Rough figures, taken from calculations and perturbed at random.

Checked the approximate PBE0 ε(+1/+4) − E<sub>v</sub> for the Zr<sub>Ga</sub>-C<sub>O</sub> complex in beta-gallium oxide (remark: C_O–Zr_Ga(+4) has rearranged away from the named sites; C_O–Zr_Ga(+4) may not be converged) and got 2.78 eV.
With the approximate HSE06 hybrid DFT functional, the ε(-4/-3) − E<sub>v</sub> for W on Hf's site next to a vacancy of Zr in HfZrO4 (Pc, an ordered alloy) (remark: a level of W_Hf–v_Zr may be missing) works out to about 4.26 eV.
In the approximate r2SCAN meta-GGA description of the Y<sub>Zr</sub>-Y<sub>Zr</sub> complex in zircon (ZrSiO<sub>4</sub>), the acceptor ionization energy (-1/0) is 0.46 eV.
For B on Al's site next to S on N's site in wurtzite AlN (P63mc), the ε(-1/+1) − E<sub>v</sub> expected from approximate HSE06 hybrid DFT is 4.9 eV.
For the ε(+1/+2) − E<sub>v</sub> for the S<sub>C</sub>-As<sub>Si</sub> complex in 4H-silicon carbide (P6<sub>3</sub>mc), the approximate r2SCAN meta-GGA value is about 1.24 eV.
The approximate HSE06 hybrid DFT data give the acceptor ionization energy (-1/0) for F on O's site next to Si on Hf's site in HfSiO4 (I41/amd) as about 5.19 eV.
With approximate PBE0, the ε(-4/0) − E<sub>v</sub> for the O<sub>i</sub>-O<sub>i</sub> complex in ordered Hf<sub>0.5</sub>Zr<sub>0.5</sub>O<sub>2</sub> (Pc, an ordered alloy) (remark: O_i–O_i(-4) may not be converged) is about 3.06 eV.
Approximate PBE0 puts the acceptor ionization energy (-1/0) for the Mg<sub>Al</sub>-Hf<sub>Al</sub> complex in theta-alumina at 6.7 eV.
Method: approximate HSE06 hybrid DFT; property: ε(-2/-1) − E<sub>v</sub>; structure: the Mg<sub>Ga</sub>-Mg<sub>Ga</sub> complex in gallium nitride; value: about 0.81 eV.
